Compound	Symmetry	Case	Theory	Remark	Result
HfH3 (hafnium hydride)	P63/mmc	(0001) slab	ML-r2SCAN	-	surface energy 0.92 J/m2
Sr2FeRuO6 (strontium iron ruthenium oxide)	Fm-3m	-	ML-PBEsol+U	-	static εr 48.6
(10-12) Na3Y3(AlO3)4 surface	P63mc	-	ML-r²SCAN+rVV10	-	surface energy 1.51 J/m2
La-Ni-Sn compound LaNi2Sn2	I4/mmm	-	ML-r2SCAN	without LO-TO splitting	highest optical phonon frequency at Γ 203 cm-1
Al0.5Ga0.5As/In0.3125Ga0.6875P on ZnSe(001)	-	-	ML-HSE06 with spin–orbit coupling	this method failed a lab check	VBM of Al0.5Ga0.5As relative to In0.3125Ga0.6875P 0.15 eV
Nb2MoPd9	P4/mmm	-	ML-r2SCAN	-	Drude plasma energy ħΩ_p 2.89 eV
YIr2 on β-Ga2O3(100)	-	-	ML-r²SCAN with HSE06 band edges	this method failed a lab check	Schottky barrier to the conduction band 0.28 eV
Rb2CaHfO4 (rubidium calcium hafnium oxide)	I-4	-	ML-PBE0	-	predicted VBM–CBM gap 5.47 eV